Estimates for ideal, clean interfaces

ML-predicted r2SCAN+rVV10 gives cubic HoTe(100)/cubic ZrMo$_2$(100) a work of separation of 2.2 J/m².
ML-predicted r2SCAN+rVV10 gives hexagonal Re(10-10)/monoclinic TaSb$_2$(001) a work of separation of 4 J/m².
ML-predicted r2SCAN+rVV10 predicts that tetragonal FePd(101)/full-Heusler Co$_2$FeSi(110) has a work of separation of 3.5 J/m².
ML-predicted r2SCAN+rVV10 gives hexagonal Hf$_5$Al$_3$N(10-10)/tetragonal PbTiO$_3$(210) (remark: this method failed a lab check: work of separation) a work of separation of 2.3 J/m².
ML-predicted r2SCAN+rVV10 predicts that 3C-Ag(111)/face-centered cubic Pt(100) has a work of separation of 3.2 J/m².
ML-predicted r2SCAN+rVV10 gives monoclinic Ta$_2$O$_5$(100)/ilmenite-type CaSnO$_3$(0001) a work of separation of 0.8 J/m².
ML-predicted r2SCAN+rVV10 gives Zr(0001) bonded to TaC(001) (remark: this method has passed no lab check, and failed one on pairs that react) a work of separation of 3.5 J/m².
ML-predicted r2SCAN+rVV10 predicts that orthorhombic HfSi(001)/B2 NdCd(100) has a work of separation of 2.5 J/m².
ML-predicted r2SCAN+rVV10 gives Fm-3m Cu(111) on F-43m ZnSe(110) (remark: this method failed a lab check: work of separation) a work of separation of 1.1 J/m².
ML-predicted r2SCAN+rVV10 predicts that hexagonal Pt$_2$Ge(10-10)/orthorhombic Zr$_2$Se(110) has a work of separation of 3.9 J/m².
ML-predicted r2SCAN+rVV10 predicts that Pm-3m FeRh(111) on P21/m TaSe3(10-1) has a work of separation of 1.8 J/m².
ML-predicted r2SCAN+rVV10 predicts that tetragonal BaWO$_4$(112)/orthorhombic Sb$_2$S$_3$(101) has a work of separation of 0.4 J/m².